Output of a DFT surrogate for materials that may not exist:

Zn3Cd4F12 (Im-3) was studied in ML-r²SCAN, where its ħω_p equals 2.59 eV.
Within ML-r²SCAN, AgZn2Al2 (Pmmn) is found to have a ħω_p of 7.05 eV.
Nb2Pt2In (P4/mbm) was studied in ML-r²SCAN, where its ħω_p equals 3.63 eV.
PdCu2 (Immm) was studied in ML-r²SCAN, where its ħω_p equals 6.59 eV.
Sc3RhPd2 (P4/mmm) was studied in ML-r²SCAN, where its ħω_p equals 5.69 eV.
TiRhAlGa (F-43m) was studied in ML-r²SCAN, where its ħω_p equals 4.13 eV.
Within ML-r²SCAN, Pd2Ca5In (P-6m2) is found to have a ħω_p of 2.61 eV.
Within ML-r²SCAN, LaInMn (C2/m) is found to have a ħω_p of 2.01 eV.
Within ML-r²SCAN, Pd4Cu3Ag2 (C2/m) is found to have a ħω_p of 5.46 eV.
FeNiIr6 (P4/mmm) was studied in ML-r²SCAN, where its ħω_p equals 4.78 eV.
Within ML-r²SCAN, AlV12ZnC2 (C2/m) is found to have a ħω_p of 2.12 eV.
AcCoCu9Si3Ni16 (C2/m) was studied in ML-r²SCAN, where its ħω_p equals 2.88 eV.
Zr2Ta5Ti4Fe8Si9 (P21/c) was studied in ML-r²SCAN, where its ħω_p equals 1.50 eV.
CaNiAu3 (Cmcm) was studied in ML-r²SCAN, where its ħω_p equals 3.65 eV.
Pd8Sn (I4/mmm) was studied in ML-r²SCAN, where its ħω_p equals 5.30 eV.
CaMgGaGePd (Pmmm) was studied in ML-r²SCAN, where its ħω_p equals 4.55 eV.
Within ML-r²SCAN, Hf5MgCo4Ni4Ge (P4/mmm) is found to have a ħω_p of 3.22 eV.
SrCa (Pmmn) was studied in ML-r²SCAN, where its ħω_p equals 2.74 eV.
Within ML-r²SCAN, Mg3ZrN4 (Cmmm) is found to have a ħω_p of 3.03 eV.
Within ML-r²SCAN, LaAl2MoIr2 (Cmcm) is found to have a ħω_p of 3.32 eV.
Within ML-r²SCAN, MnAuZn6 (P-3m1) is found to have a ħω_p of 5.60 eV.
Ni3Sn4PAu (C2/m) was studied in ML-r²SCAN, where its ħω_p equals 4.69 eV.
Within ML-r²SCAN, Sr2AgSn (P21/m) is found to have a ħω_p of 2.16 eV.
Within ML-r²SCAN, Ag5Ga2Al12 (Pn-3m) is found to have a ħω_p of 4.83 eV.